Rough figures, taken from calculations and perturbed at random

approximate HSE06 gives the +2 state of interstitial Mo in La2O3 (hexagonal) (remark: The lowest form's or the saddle's largest moves, in the smaller cell and then in HSE06, add up to over 0.8 Å, so HSE06's value is less sure; If the spin changes on the way, to 2 unpaired electrons, the barrier in r2SCAN could be as low as 2.43 eV; If the spin changes on the way, to 2 unpaired electrons, the barrier in HSE06 could be as low as 2.43 eV) a migration barrier (within the (0 0 1) plane) of 2.8 eV. approximate r2SCAN predicts that the B interstitial with charge -1 in Cu2O (cuprite) (remark: The program warned of excitonic_instability at the lowest form or on the highest hop, so an electronic state may not be the lowest; The lowest form's or the saddle's largest moves, in the smaller cell and then in HSE06, add up to over 0.8 Å, so HSE06's value is less sure) has an energy barrier for diffusion (excluding formation) (in all three dimensions) of 1.79 eV. approximate HSE06 predicts that the Mn interstitial with charge +2 in zinc-blende GaSb (unpaired electrons: 5) has an energy barrier for diffusion (excluding formation) (in all three dimensions) of 0.45 eV. approximate r2SCAN predicts that Li on interstitial sites, q = +1 in WSe2 (P63/mmc) (bulk 2H) has a diffusion barrier (within the (0 0 1) plane) of 0.45 eV. approximate r2SCAN gives interstitial Au carrying total charge -1 in SiGe (F-43m) (ordered zinc-blende) a long-range migration barrier (in all three dimensions) of 0.9 eV. approximate r2SCAN gives Cl migration by the vacancy mechanism in HfSiO4 (I41/amd) (zircon-type, on O's site, paired with a vacancy of O, charge +3) a kinetic barrier to long-range diffusion (in all three dimensions) of 3.7 eV. approximate HSE06 predicts that Ca_Zn–V_Zn pair carrying total charge -2 in ZnO (P63mc) (wurtzite) has a rate-limiting migration barrier (within the (0 0 1) plane) of 1.72 eV. approximate r2SCAN predicts that In atom at an interstitial site with charge +3 in TiO2 (I41/amd) (anatase) has a migration barrier (in all three dimensions) of 1.65 eV. approximate r2SCAN predicts that vacancy-mediated Be_In (V_In partner), q = -4 in InP (F-43m) (zinc-blende) (remark: The guest and the vacancy have formal charges of one sign, so they may repel, and be kept together only by the definition) has a rate-limiting migration barrier (in all three dimensions) of 2.3 eV. approximate r2SCAN predicts that zinc migration by the interstitial mechanism in Si3N4 (P63/m) (β-phase, charge +2) (remark: The lowest form's or the saddle's largest moves, in the smaller cell and then in HSE06, add up to over 0.8 Å, so HSE06's value is less sure) has a migration energy (along [0 0 1]) of 0.37 eV. approximate r2SCAN gives P hopping via vacancies in TaN (P-6m2) (WC-type, on N's site, paired with a vacancy of N) a hopping barrier for long-range diffusion (within the (0 0 1) plane) of 4.88 eV. approximate HSE06 gives Mn on interstitial sites in the 0 charge state in zinc-blende BAs (unpaired electrons: 3) an activation energy for migration (in all three dimensions) of 1.56 eV. approximate r2SCAN predicts that C on interstitial sites with charge +2 in AlN (P63mc) (wurtzite) has a migration energy (within the (0 0 1) plane) of 1.52 eV. approximate HSE06 gives substitutional Be on the Al sublattice diffusing with a Al vacancy in the -4 charge state in Al2O3 (C2/m) (θ-phase) (remark: The guest and the vacancy have formal charges of one sign, so they may repel, and be kept together only by the definition) a migration enthalpy (along [0 1 0]) of 2.7 eV. approximate HSE06 gives Au migration by the interstitial mechanism in SiO2 (P3221) (α-quartz, charge +1) a migration barrier (along [0 0 1]) of 0.15 eV. approximate r2SCAN gives Al_Mg bound to a nearest-neighbour Mg vacancy, q = -1 in MgO (rock-salt) a kinetic barrier to long-range diffusion (in all three dimensions) of 1.99 eV. approximate r2SCAN gives interstitially diffusing K in the +1 charge state in BeO (P63mc) (wurtzite) a rate-limiting migration barrier (within the (0 0 1) plane) of 1.25 eV. approximate r2SCAN gives interstitially diffusing Hf [0] in diamond a hopping barrier for long-range diffusion (in all three dimensions) of 3.4 eV. approximate HSE06 predicts that Y-site In with an adjacent Y vacancy [-3] in YOF (rhombohedral) has a migration barrier (within the (0 0 1) plane) of 3.72 eV. approximate r2SCAN gives the Au interstitial carrying total charge -1 in fluorite CaF2 (remark: In r2SCAN a form with the displaced host atom further from the guest, or the host further rearranged, lies up to 0.6 eV below the lowest compact form; The lowest form's or the saddle's largest moves, in the smaller cell and then in HSE06, add up to over 0.8 Å, so HSE06's value is less sure) an energy barrier for diffusion (excluding formation) (within the (1 1 1) plane) of 0.09 eV.